Estimates, from a fitted model

# ML-estimated Debye characteristic temperature [K]; ML-estimated enthalpy of formation [eV/atom]; ML-estimated volume per atom [Å³ per atom]
V₀.₇₁Nb₀.₂₉: 324, -0.07, 15.16
Ba2Al3(AsO)2: 306, -1.79, 20.8
H₆IrLaLi: 349, -0.57, 10.05
NiSe5: 209, -0.15, 22.2
F₃OP: 240, -2.68, 14.65
Ge₂Ru₃Y: 384, -0.51, 16.40
ORb₂Sb₂Ti₂: 172, -1.22, 26.3
Hg0.2Cd0.8: 156, -0.02, 21.9
AlCa₂Pd₉: 286, -0.55, 16.63
ScAsS3: 268, -1.15, 22.0
BaP₂Te₂: 182, -0.81, 30.3
K₂P₂Pt: 206, -0.63, 26.2
GdPd₂Si₂: 314, -0.93, 16.97
MnTlCl3: 194, -1.44, 25.5
Ba2Mg2Zn6Si2Ge3: 329, -0.34, 21.0
Ho0.8Zr0.2 (P63/mmc): 193, -0.07, 29.3